Rough figures, taken from calculations and perturbed at random

At the approximate HSE06 hybrid DFT level, the C(O)–F(O) complex in β-Ga2O3 (remark: the host may rearrange around C_O–F_O(+3)) shows an E(3+/+) - E_VBM of 1.53 eV.
According to approximate HSE06 hybrid DFT, the La(Hf)–Cu(i) complex in m-HfO2 has a binding energy Eb (positive if bound) for neutral pair from neutral constituents of 4.36 eV.
At the approximate HSE06 hybrid DFT level, the Al(Si)–Cl(C) complex in 4H-SiC shows an E(+/0) - E_VBM of 2.17 eV.
At the approximate HSE06 hybrid DFT level, the Ge(Al)–v(O) complex in corundum (Al2O3) (remark: Ge_Al–v_O(-3) can rearrange into a lower defect; Ge_Al–v_O can rearrange into a lower defect) shows an E(2-/3-) - E_VBM of 6.78 eV.
At the approximate HSE06 hybrid DFT level, the Al(Hf)–N(O) complex in ordered Hf0.5Zr0.5O2 (No. 7) (ordered alloy phase) (remark: the host may rearrange around Al_Hf–N_O(+6); Al_Hf–N_O(+6) may not be converged; Al_Hf–N_O(+4) has rearranged away from the named sites) shows an E(6+/4+) - E_VBM of 1.4 eV.